Surrogate-model predictions

compound & functional & remark & work of separation [J/m²] \\
\hline
Cmc2$_1$ Ge$_2$ON$_2$(100) deposited on P2/c GdTaO$_4$(010) & ML-estimated r²SCAN+rVV10 & - & 1.79 \\
RuAl(110)/Ti-terminated Ti$_5$Si$_3$(0001) (Mn5Si3 type) stack & ML-estimated r²SCAN+rVV10 & this method has passed no lab check, and failed one on pairs that react & 3.68 \\